Calculated results with some random noise added

approximate DFT-HSE06 gives the (As_Si + Al_Si) complex in 4H-SiC an E_bind (positive = bound) for E_F at midgap of 0.69 eV.

approximate DFT-HSE06 gives C on Si's site next to Zr on Si's site in α-quartz SiO2 (space group P3221) an E_bind (positive = bound) for neutral pair from neutral constituents of 0.62 eV.

approximate DFT-HSE06 predicts that Ga on Al's site next to a vacancy of Al in θ-Al2O3 (space group C2/m) (remark: Ga_Al–v_Al(-3) may not be converged; v_Al(-3) may not be converged) has an E_bind (positive = bound) for E_F at the CBM of 0.06 eV.

approximate DFT-HSE06 predicts that the (Cl_O + C_O) complex in β-Ga2O3 has an E_bind (positive = bound) for E_F at the CBM of 1.18 eV.

approximate DFT-HSE06 gives the (V_La + Si_La) complex in hexagonal La2O3 (space group P-3m1) (remark: the host may rearrange around Si_La–v_La(-4); Si_La–v_La(-4) may not be converged; Si_La–v_La can rearrange into a lower defect) an E_bind (positive = bound) for E_F at the CBM of -0.16 eV.

approximate DFT-HSE06 predicts that Ta on Hf's site next to interstitial N in monoclinic HfO2 (space group P21/c) (remark: Ta_Hf–N_i can rearrange into a lower defect; N_i can rearrange into a lower defect) has an E_bind (positive = bound) for neutral pair from neutral constituents of 2.35 eV.

approximate DFT-HSE06 predicts that the (S_Si + B_Si) complex in Si-I has an E_bind (positive = bound) for E_F at midgap of 0.94 eV.

approximate DFT-HSE06 predicts that O on P's site next to Sn on In's site in zinc-blende InP (space group F-43m) has an E_bind (positive = bound) for (O_P–Sn_In)[0] from O_P[0] + Sn_In[+] + e⁻ of 1.19 eV.

approximate DFT-HSE06 gives the (Ti_Hf + F_O) complex in HfZrO4 (space group Pc) (ordered alloy structure) an E_bind (positive = bound) for (F_O–Ti_Hf)[+] from F_O[+] + Ti_Hf[0] of 0.4 eV.